Formula & Space group & System & Method & Remark & Result \\
\hline
CaSiO3 & C2/c & Li on Ca's site & ML-HSE06 & further charges may be stable & transition level above valence band (0/-1) 0.89 eV \\
Pd(001) coating on Ta-terminated TaN(0001) (ε-TaN type) & - & - & ML-r2SCAN+rVV10 & this method failed a lab check & work of separation 5.92 J/m² \\
As₁₄Hf₂₁P₁₈Se₄₇ glass & - & - & ML-r2SCAN+rVV10 & a learned potential made the glass & formation energy -0.72 eV/atom \\
Ta & Im-3m & dilute Fe solute & ML-r²SCAN & - & heat of solution from its element 0.37 eV \\
(510)-oriented monoclinic O₂Ti₅ surface & C2/c & - & ML-r²SCAN & - & work function 3.87 eV \\
In₀.₅Ga₀.₅As₀.₉₃₇₅P₀.₀₆₂₅/In₀.₃₁₂₅Ga₀.₆₈₇₅P heterojunction, coherently strained to (001)-oriented GaAs & - & - & ML-HSE06 with spin–orbit coupling & this method failed a lab check & electron barrier from the first layer into the second 0.58 eV \\
orthorhombic O₈Sn₃Zr & Pmmm & - & ML-r2SCAN+rVV10 & - & mean electron mass 0.30 m_e \\
tetragonal As₆Ni₈SeTe & P4/m & - & ML-r2SCAN+rVV10 & - & mean linear thermal expansion at 300 K 11.8 ppm/K \\
V6MoSe11S3 & R3 & - & ML-r²SCAN & - & electronic permittivity by r2SCAN 16.1 \\
orthorhombic N₆Na₂Nb₃Sc₄ & Fmmm & - & ML-optB86b-vdW & - & predicted band gap 0.00 eV \\
monoclinic GaSe₄Si₂Sn & C2/m & - & ML-r2SCAN+rVV10 & - & predicted band gap 0.10 eV \\
Pn-3m SiC2N4(110) on P63/mmc WSe2(0001) & - & - & ML-r2SCAN+rVV10 with HSE06 band edges & - & valence offset (film less substrate) -2.53 eV \\